Estimated by a model fitted to DFT

Formula; Theory; Remark; Work of separation [J/m²]
TaNi₂(112) [I4/mmm]/ZrB₂(10-11) [P6/mmm] interface; ML-estimated r²SCAN+rVV10; -; 4.58
V₃B₄(001) [Immm]/Ta₂C(01-11) [P-3m1] interface; ML-estimated r²SCAN+rVV10; -; 5.37
F-43m InP(111)B on R3m MoS2(0001); ML-estimated r²SCAN+rVV10; -; 0.26
AuSn₄(010) [Ccce]/CaTe(100) [Fm-3m] interface; ML-estimated r²SCAN+rVV10; this method failed a lab check: work of separation; 0.6